Machine-learning estimates for possibly hypothetical materials (not first-principles results):

[ML-HSE06+SOC] Si0.625Ge0.3125Sn0.0625/SiGe (Ge fraction 0.28125) heterojunction on Ge0.90625Sn0.09375(001) (remark: this method failed a lab check): conduction-band edge of Si0.71875Ge0.28125 above that of Si0.625Ge0.3125Sn0.0625 = -0.2 eV
[ML-HSE06+SOC] SiSn (Sn fraction 0.46875)/Si heterojunction on Ge(001) (remark: this method failed a lab check): conduction-band edge of Si above that of Si0.53125Sn0.46875 = -0.6 eV
[ML-HSE06+SOC] Al0.125Ga0.875As0.8125Sb0.1875/GaAsP (P fraction 0.1875) heterojunction on GaAs(001) (remark: this method failed a lab check): conduction-band edge of GaAs0.8125P0.1875 above that of Al0.125Ga0.875As0.8125Sb0.1875 = 0.0 eV
[ML-HSE06+SOC] In0.25Ga0.75As0.8125P0.1875/InAlP (In fraction 0.875) heterojunction on GaAs(001) (remark: this method failed a lab check): conduction-band edge of In0.875Al0.125P above that of In0.25Ga0.75As0.8125P0.1875 = 0.2 eV
[ML-HSE06+SOC] AlAsSb (Sb fraction 0.1875)/In0.875Al0.125As0.6875P0.3125 heterojunction on InP(110) (remark: this method failed a lab check): conduction-band edge of In0.875Al0.125As0.6875P0.3125 above that of AlAs0.8125Sb0.1875 = -0.6 eV
[ML-HSE06+SOC] InGaAs (In fraction 0.875)/AlGaAs (Al fraction 0.4375) heterojunction on InP(001) (remark: this method failed a lab check): conduction-band edge of Al0.4375Ga0.5625As above that of In0.875Ga0.125As = 0.8 eV
[ML-HSE06+SOC] SiGe (Ge fraction 0.90625)/SiSn (Sn fraction 0.125) heterojunction on Si0.1875Ge0.8125(001) (remark: this method failed a lab check): conduction-band edge of Si0.875Sn0.125 above that of Si0.09375Ge0.90625 = -0.5 eV
[ML-HSE06+SOC] In0.1875Ga0.8125As0.6875Sb0.3125/Al0.75Ga0.25As0.25Sb0.75 heterojunction on In0.8125Ga0.1875As(001) (remark: this method failed a lab check): conduction-band edge of Al0.75Ga0.25As0.25Sb0.75 above that of In0.1875Ga0.8125As0.6875Sb0.3125 = 0.9 eV
[ML-HSE06+SOC] InGaAs (In fraction 0.5)/InGaSb (In fraction 0.125) heterojunction on GaSb(110) (remark: this method failed a lab check): conduction-band edge of In0.125Ga0.875Sb above that of In0.5Ga0.5As = 1.0 eV
[ML-HSE06+SOC] In0.1875Al0.125Ga0.6875As/In0.625Al0.0625Ga0.3125As0.75Sb0.25 on GaAs(001) (remark: this method failed a lab check): conduction-band edge of In0.625Al0.0625Ga0.3125As0.75Sb0.25 above that of In0.1875Al0.125Ga0.6875As = -0.3 eV
[ML-HSE06+SOC] In0.75Ga0.25As0.9375P0.0625/In0.125Al0.875As0.6875P0.3125 heterojunction on GaP0.25Sb0.75(110) (remark: this method failed a lab check): conduction-band edge of In0.125Al0.875As0.6875P0.3125 above that of In0.75Ga0.25As0.9375P0.0625 = 0.7 eV
[ML-HSE06+SOC] GaAsP (P fraction 0.625)/InAlP (In fraction 0.5) heterojunction on GaAs(001) (remark: this method failed a lab check): conduction-band edge of In0.5Al0.5P above that of GaAs0.375P0.625 = -0.1 eV
[ML-HSE06+SOC] GaAs0.4375P0.4375Sb0.125/AlGaAs (Al fraction 0.0625) heterojunction on GaAs(001) (remark: this method failed a lab check): conduction-band edge of Al0.0625Ga0.9375As above that of GaAs0.4375P0.4375Sb0.125 = -0.2 eV
[ML-HSE06+SOC] ZnSTe (Te fraction 0.3125)/AlGaAs (Al fraction 0.1875) heterojunction on ZnSe(110) (remark: this method failed a lab check): conduction-band edge of Al0.1875Ga0.8125As above that of ZnS0.6875Te0.3125 = 0.1 eV
[ML-HSE06+SOC] AlGaSb (Al fraction 0.375)/InGaP (In fraction 0.9375) heterojunction on In0.25Al0.75Sb(001) (remark: this method failed a lab check): conduction-band edge of In0.9375Ga0.0625P above that of Al0.375Ga0.625Sb = -0.7 eV
[ML-HSE06+SOC] CdMgS (Cd fraction 0.4375)/Ge heterojunction on Si(001) (remark: this method failed a lab check): conduction-band edge of Ge above that of Cd0.4375Mg0.5625S = 0.1 eV
[ML-HSE06+SOC] InP/InAlAs (In fraction 0.1875) heterojunction on InAs(001) (remark: this method failed a lab check): conduction-band edge of In0.1875Al0.8125As above that of InP = 0.5 eV
[ML-HSE06+SOC] In0.25Al0.75As0.125P0.875/GaP on GaAs0.3125P0.6875(001) (remark: this method failed a lab check): conduction-band edge of GaP above that of In0.25Al0.75As0.125P0.875 = 0.3 eV
[ML-HSE06+SOC] In0.5Al0.0625Ga0.4375As/InP heterojunction on AlAs0.375Sb0.625(001) (remark: this method failed a lab check): conduction-band edge of InP above that of In0.5Al0.0625Ga0.4375As = 0.3 eV
[ML-HSE06+SOC] Zn0.0625Cd0.5625Mg0.375Te/HgMgTe (Hg fraction 0.5625) heterojunction on CdTe(001) (remark: this method failed a lab check): conduction-band edge of Hg0.5625Mg0.4375Te above that of Zn0.0625Cd0.5625Mg0.375Te = -0.7 eV
[ML-HSE06+SOC] GaSb/GaAs heterojunction on InP(001) (remark: this method failed a lab check): conduction-band edge of GaAs above that of GaSb = -0.6 eV
[ML-HSE06+SOC] SiSn (Sn fraction 0.0625)/SiGe (Ge fraction 0.78125) heterojunction on Si(001) (remark: this method failed a lab check): conduction-band edge of Si0.21875Ge0.78125 above that of Si0.9375Sn0.0625 = 0.3 eV
[ML-HSE06+SOC] Zn0.375Cd0.625S0.0625Se0.9375/Al0.625Ga0.375As0.375Sb0.625 heterojunction on InP(001) (remark: this method failed a lab check): conduction-band edge of Al0.625Ga0.375As0.375Sb0.625 above that of Zn0.375Cd0.625S0.0625Se0.9375 = 1.0 eV
[ML-HSE06+SOC] InGaP (In fraction 0.8125)/Hg0.125Cd0.875S0.4375Se0.5625 heterojunction on InP(001) (remark: this method failed a lab check): conduction-band edge of Hg0.125Cd0.875S0.4375Se0.5625 above that of In0.8125Ga0.1875P = -0.5 eV